{"formula": "NaZnSiO3(OH)", "sg": "P212121, #19", "xc": "ML-r2SCAN", "ΔHf [eV/atom]": -2.14}
{"formula": "Ti2Rh8As", "sg": "Immm, #71", "xc": "ML-r2SCAN", "ΔHf [eV/atom]": -0.55}
{"formula": "ScRh2B2", "sg": "I4/mmm, #139", "xc": "ML-r2SCAN", "ΔHf [eV/atom]": -0.76}
{"formula": "Ho3Ga5O12", "sg": "Ia-3d", "xc": "ML-r2SCAN", "ΔHf [eV/atom]": -2.84}